compound & space group & case & method & remark & result \\
\hline
Ag2ZnSnS4 & I-4 & Te on Sn's site & ML-r²SCAN with HSE06 band edges & further charges may be stable & (0/-) thermodynamic transition level above the valence band edge 1.60 eV \\
film of Pnnm InS(100) on F$\bar{4}$3m AlSb(100) & - & - & ML-r²SCAN+rVV10 with HSE06 band edges & - & barrier height for holes going from InS to AlSb -1.37 eV \\
SrHfV$_2$WO$_{11}$ & Cc & - & ML-HSE & - & ε$_{inf}$ 3.63 \\
In$_{0.1875}$Ga$_{0.8125}$As$_{0.25}$P$_{0.75}$/Zn$_{0.75}$Mg$_{0.25}$S$_{0.375}$Se$_{0.5625}$Te$_{0.0625}$ interface on AlAs$_{0.125}$Sb$_{0.875}$(110) & - & - & ML-HSE06 with spin–orbit coupling & this method failed a lab check & barrier height for holes going from In$_{0.1875}$Ga$_{0.8125}$As$_{0.25}$P$_{0.75}$ to Zn$_{0.75}$Mg$_{0.25}$S$_{0.375}$Se$_{0.5625}$Te$_{0.0625}$ 0.78 eV \\
amorphous Co53B28Zr12Hf7 & - & - & ML-r²SCAN & a learned potential made the glass & mass density 8.56 g cm⁻³ \\
Sr$_2$Pd$_3$RhAs$_4$ & P$\bar{4}$m2 & - & ML-r²SCAN & - & Drude plasma frequency 3.90 eV \\
amorphous SiO2/HfO2 with an oxide layer of 75% La and 25% Ti & - & - & ML-r²SCAN & a learned potential made the glass; this method failed a lab check; the HfO2 is largely crystalline & ΔV$_{th}$ -0.496 V \\
amorphous Al44Hf38Zr18 oxide & - & - & ML-r²SCAN+rVV10 & a learned potential made the glass & energy of formation from the elements -3.51 eV/atom \\
silver iron oxide & P6$_3$/mmc & (10$\bar{1}$0) surface, from the bulk band edges & ML-r²SCAN+U & - & VBM depth below vacuum 5.81 eV \\
Ca$_{16}$MnSn$_{15}$O$_{48}$ & P$\bar{1}$ & - & ML-r²SCANh & - & predicted band gap E$_g$ 3.59 eV \\
Th$_2$GeSb$_3$Se$_9$ & Pmc2$_1$ & - & ML-r²SCAN & - & predicted band gap E$_g$ 0.90 eV \\
amorphous Pd62Y38 oxide & - & - & ML-r²SCAN & a learned potential made the glass & static dielectric constant 16.4 \\
Ti$_4$CoIn$_3$ & P4/mmm & (102) surface & ML-r²SCAN & - & work function φ 4.20 eV \\
P$\bar{3}$m1 MgI$_2$(0001)/Fm$\bar{3}$m CeO$_2$(111) & - & - & ML-r²SCAN+rVV10 & this method failed a lab check & ideal work of separation (W$_{sep}$) 0.29 J/m² \\
IrAsS & P2$_1$3 & - & ML-r²SCAN & - & r2SCAN high-frequency relative permittivity 13.8 \\
YSe$_3$ homobilayer & - & - & ML-r²SCAN+rVV10 & this method failed a lab check & work of adhesion (W$_{ad}$) 0.372 J/m² \\
SrSnF$_4$ & P$\bar{1}$ & - & ML-HSE & - & predicted band gap E$_g$ 4.50 eV \\
I4/mmm BaO$_2$(110) contacted by P6$_3$/mmc La(0001) & - & - & ML-r²SCAN+rVV10 with HSE06 band edges & this method failed a lab check & electron Schottky barrier 0.33 eV \\
Fe2Al4O9 & Pm & temperature: 300 & ML-r²SCAN & - & isotopically pure average lattice thermal conductivity at 300 K (r2SCAN, BTE) 13.6 W m⁻¹ K⁻¹ \\
MgB$_2$S$_2$Se$_2$ & C2 & - & ML-r²SCAN+rVV10 & - & hole effective mass 0.76 m0 \\
a-Zr–La–O (28.2 at.% Zr, 6.2 at.% La and 65.6 at.% O) & - & - & ML-r²SCAN+rVV10 & a learned potential made the glass & energy of formation from the elements -3.70 eV/atom \\
zinc titanium nitride & I$\bar{4}$2d & $\mathrm{Va_{N}}$[0] center, N-rich limit & ML-r²SCAN & - & ΔE$_f$ 3.62 eV \\
SrVO$_3$F & Pnma & - & ML-r²SCAN & - & modulus of rigidity 39.1 GPa \\
Pd(100)/monolayer MoSi$_2$N$_4$ junction & - & - & ML-r²SCAN+rVV10 & - & rigid work of separation 0.70 J/m² \\